Machine-learning estimates for known or invented materials (not calculations):

When a hexagonal Si3N4(10-10)/AlInAs2(100) [zincblende (110)] stack is calculated with ML-r²SCAN+rVV10 (remark: this method failed a lab check), the ideal work of separation is 1.8 J/m².